1. monoclinic Ti3Au5As4 in Pm, no. 6: ML-HSE predicted band gap 0.00 eV
2. monoclinic Cs3Y2ScSe3S3 in Cm, no. 8: ML-HSE predicted band gap 2.64 eV
3. monoclinic Ba4Cu2Sc2O9 in C2, no. 5: ML-HSE predicted band gap 2.92 eV
4. triclinic K3CuB3O7 in P-1, no. 2: ML-HSE predicted band gap 4.11 eV
5. hexagonal RbZnCl3 in P6_3/mmc, no. 194: ML-HSE predicted band gap 5.38 eV
6. monoclinic Rb3NpO4(OH)2·3H2O in C2/c, no. 15: ML-HSE predicted band gap 3.79 eV
7. tetragonal Mg4O2SeS in I-42m, no. 121: ML-HSE06+D3 predicted band gap 3.66 eV
8. Cs2Na5O2Cl3 in I4/mmm: ML-HSE predicted band gap 3.22 eV
9. triclinic C7H12ClCuN5O6 in P-1, no. 2: ML-HSE predicted band gap 3.87 eV
10. orthorhombic Be4H7Cl in Pmn2_1, no. 31: ML-HSE predicted band gap 7.03 eV
11. monoclinic Tl3Sb2NpS6 in C2/m, no. 12: ML-HSE predicted band gap 1.24 eV
12. orthorhombic In(SeO3)Cl in Pbca, no. 61: ML-DD-r2SCANH with spin-orbit coupling predicted band gap 6.28 eV
13. cubic Ba4Al6O12Se in I-43m, no. 217: ML-HSE predicted band gap 4.07 eV
14. Sr6Zn4Pt5O20 in P-1: ML-HSE predicted band gap 2.92 eV
15. rhombohedral Li2Ge2O5·3H2O in R32, no. 155: ML-HSE predicted band gap 6.13 eV
16. orthorhombic Ba3AlS4Br in Pnma, no. 62: ML-HSE predicted band gap 4.21 eV
17. triclinic RaCaGa6CoO12 in P-1, no. 2: ML-HSE predicted band gap 3.25 eV
18. cubic Gd3In5O12 in Ia-3d, no. 230: ML-HSE06+D3 predicted band gap 3.50 eV
19. tetragonal ZrRu5Al4 in P4/mmm, no. 123: ML-HSE predicted band gap 0.00 eV
20. trigonal Th4S7 in P3_121, no. 152: ML-HSE predicted band gap 0.07 eV
21. triclinic SrAsS3 in P1, no. 1: ML-HSE predicted band gap 2.62 eV
22. monoclinic Na4SeO3 in P2_1/c, no. 14: ML-GW (G0W0@HSE06) predicted band gap 4.98 eV
23. tetragonal DyBiO2Br2 in P4mm, no. 99: ML-HSE (remark: 4f levels left out) predicted band gap 3.33 eV
24. orthorhombic Li2SiO2S in Imm2, no. 44: ML-HSE predicted band gap 5.08 eV
25. orthorhombic CaZrO3 in Cmmm, no. 65: ML-HSE predicted band gap 4.82 eV
26. triclinic BaZnSn(PO4)2 in P-1, no. 2: ML-HSE predicted band gap 4.81 eV
27. Mg8Be8Zn8Se3S21 in Immm: ML-HSE predicted band gap 3.63 eV
28. orthorhombic HSc2F7 in Cmmm, no. 65: ML-HSE predicted band gap 8.29 eV
29. PbPdS3 in Pnma: ML-HSE predicted band gap 0.65 eV
30. triclinic C9H9NO2 in P-1, no. 2: ML-HSE06+D3 predicted band gap 3.72 eV
31. Cs6In2HAu2F in P-1: ML-HSE predicted band gap 0.77 eV
32. rhombohedral Sr4Nb2AlCoO12 in R-3, no. 148: ML-HSE predicted band gap 3.89 eV